ML-HSE06 predicts that As on Mg's site in Mg2Zn3SeS4 [I-4m2] (remark: further charges may be stable) has a (0/+1) charge transition level above the VBM of 2.16 eV.

ML-r²SCAN gives orthorhombic Fe₅Rh₇(010) surface [#65] a WF of 4.67 eV.

ML-r²SCAN predicts that triclinic FrKAl₆O₄N₄(11̄0) surface [#2] has an IP of 3.31 eV.

ML-r2SCAN with HSE06's shift gives a-Ga₆Ge₄₁Te₃₂S₂₁ (remark: a learned potential made the glass; this method failed a lab check) an estimated Tauc bandgap E_g of 0.60 eV.